Estimated by a model fitted to DFT

{"compound": "PdCu3(110) (Pm-3m)/LuIr2(111) (Fd-3m) junction", "method": "ML-predicted r²SCAN+rVV10", "work per unit area to separate the interface into two free surfaces [J m-2]": 3.62}
{"compound": "P63/mmc Ru(10-11) on I4/mcm CoSn2(100)", "method": "ML-predicted r²SCAN+rVV10", "work per unit area to separate the interface into two free surfaces [J m-2]": 2.82}
{"compound": "P-31m Ta2N(10-10) on P63/m Ti3Se4(10-10)", "method": "ML-predicted r²SCAN+rVV10", "work per unit area to separate the interface into two free surfaces [J m-2]": 2.01}
{"compound": "CaCd2As2(0001) (P-3m1)/NaF(100) (Fm-3m) junction", "method": "ML-predicted r²SCAN+rVV10", "work per unit area to separate the interface into two free surfaces [J m-2]": 0.34}
{"compound": "Pd(001)/Ta-ended TaB2(0001)", "method": "ML-predicted r²SCAN+rVV10", "remark": "this method has passed no lab check, and failed one on pairs that react", "reversible work per unit area to separate the interface into two free surfaces [J m-2]": 5.82}
{"compound": "Ir(111) on Ta-ended Ta2AlC(0001) (211 MAX structure)", "method": "ML-predicted r²SCAN+rVV10", "remark": "this method has passed no lab check, and failed one on pairs that react", "reversible work per unit area to separate the interface into two free surfaces [J m-2]": 6.31}
{"compound": "TaB2(10-11) (P6/mmm)/CoSi2(110) (Fm-3m) junction", "method": "ML-predicted r²SCAN+rVV10", "work per unit area to separate the interface into two free surfaces [J m-2]": 3.2}
{"compound": "Cu(001) on VB(101) (CrB structure)", "method": "ML-predicted r²SCAN+rVV10", "remark": "this method has passed no lab check, and failed one on pairs that react", "reversible work per unit area to separate the interface into two free surfaces [J m-2]": 3.45}
{"compound": "Mo2N(101) (I41/amd)/HfSiS(001) (P4/nmm) junction", "method": "ML-predicted r²SCAN+rVV10", "work per unit area to separate the interface into two free surfaces [J m-2]": 1.99}
{"compound": "Mo3B2(110) (P4/mbm)/Ru(10-10) (P63/mmc) junction", "method": "ML-predicted r²SCAN+rVV10", "work per unit area to separate the interface into two free surfaces [J m-2]": 6.09}
{"compound": "YSi2(11-20) (P6/mmm)/Hf2Si(211) (I4/mcm) junction", "method": "ML-predicted r²SCAN+rVV10", "work per unit area to separate the interface into two free surfaces [J m-2]": 2.65}
{"compound": "TiSi2(021) (Cmcm)/Si(110) (Fd-3m) junction", "method": "ML-predicted r²SCAN+rVV10", "remark": "this method failed a lab check: work of separation", "work per unit area to separate the interface into two free surfaces [J m-2]": 2.25}
{"compound": "Co2Al9(101) (P21/c)/Cu3AsS4(010) (Pmn21) junction", "method": "ML-predicted r²SCAN+rVV10", "remark": "this method failed a lab check: work of separation", "work per unit area to separate the interface into two free surfaces [J m-2]": 2.24}
{"compound": "Al(111)/Ta-ended TaB2(0001)", "method": "ML-predicted r²SCAN+rVV10", "remark": "this method has passed no lab check, and failed one on pairs that react", "reversible work per unit area to separate the interface into two free surfaces [J m-2]": 4.1}
{"compound": "ZnS(100) (F-43m)/AgAuF4(100) (I4/mcm) junction", "method": "ML-predicted r²SCAN+rVV10", "work per unit area to separate the interface into two free surfaces [J m-2]": 0.73}
{"compound": "Sn(100)/Nb2C(01−11)", "method": "ML-predicted r²SCAN+rVV10", "remark": "this method has passed no lab check, and failed one on pairs that react", "reversible work per unit area to separate the interface into two free surfaces [J m-2]": 2.27}